ML-r2SCAN+U predicts that MnPtCr2O8 (Cmmm) has a Poisson ratio of 0.304. ML-DFT-r2SCAN predicts that SeAgAl4As2 (R-3m) has a Poisson ratio of 0.311. ML-DFT-r2SCAN gives yttrium fluoride (Pm-3m) a Poisson ratio of 0.328. ML-DFT-r2SCAN predicts that Zr2AgAu (Pmma) has a Poisson ratio of 0.313. ML-DFT-r2SCAN gives Y3PtB7 (C2/m) a Poisson ratio of 0.199. ML-DFT-r2SCAN predicts that Cs2KAl3F12 (R-3m) has a Poisson ratio of 0.258. ML-r2SCAN+rVV10 gives Ge2PtSe2S4 (C2/m) a Poisson ratio of 0.251. ML-DFT-r2SCAN predicts that Sc3CrAu4 (R-3m) has a Poisson ratio of 0.366. ML-DFT-r2SCAN predicts that SnRh6Ga (P4/mmm) has a Poisson ratio of 0.326. ML-DFT-r2SCAN gives BaGa4Ta2O12 (I4/m) a Poisson ratio of 0.340. ML-DFT-r2SCAN gives LaPt3Si (P4mm) a Poisson ratio of 0.337. ML-DFT-r2SCAN gives SrCaMg2In10 (P4/mmm) a Poisson ratio of 0.320. ML-DFT-r2SCAN gives TaPd5Al4 (P4/mmm) a Poisson ratio of 0.346. ML-DFT-r2SCAN predicts that ScAuGa2 (P4/mmm) has a Poisson ratio of 0.298. ML-DFT-r2SCAN gives Ba2Tb6B (Fm-3m) a Poisson ratio of 0.259. ML-DFT-r2SCAN predicts that TbAl6SnIrPd14 (P-3m1) has a Poisson ratio of 0.359. ML-DFT-r2SCAN predicts that Ca4Ag2AuZn (R-3m) has a Poisson ratio of 0.314. ML-DFT-r2SCAN predicts that ZnNi2 (I4/mmm) has a Poisson ratio of 0.318. ML-DFT-r2SCAN predicts that NbGa2Fe9 (Immm) has a Poisson ratio of 0.314. ML-r2SCAN+rVV10 predicts that Ag2P2Se6 (C2/m) has a Poisson ratio of 0.343. ML-r2SCAN+rVV10 gives W2TeSe3 (R3m) a Poisson ratio of 0.214. ML-DFT-r2SCAN gives Ca3ScAlIn3 (P4/mmm) a Poisson ratio of 0.261. ML-DFT-r2SCAN predicts that BaScGe (I4/mmm) has a Poisson ratio of 0.233. ML-DFT-r2SCAN predicts that Sc6Mo5Ir (Immm) has a Poisson ratio of 0.362. ML-DFT-r2SCAN predicts that SSi7 (P-43m) has a Poisson ratio of 0.228. ML-r2SCAN+U predicts that Co3Ga4(PO4)6 (P-1) has a Poisson ratio of 0.284. ML-DFT-r2SCAN gives VCuSi2 (I4/mmm) a Poisson ratio of 0.237. ML-DFT-r2SCAN predicts that Cd3Ir4Si4 (I4/mmm) has a Poisson ratio of 0.330. ML-DFT-r2SCAN gives CaZr5N6 (C2/m) a Poisson ratio of 0.219. ML-DFT-r2SCAN predicts that Te2ZnSi (Fm-3m) has a Poisson ratio of 0.278. ML-DFT-r2SCAN predicts that Y4Co2Ag8PdBr (P1) has a Poisson ratio of 0.356. ML-DFT-r2SCAN predicts that CaRuO4 (I41/amd) has a Poisson ratio of 0.354.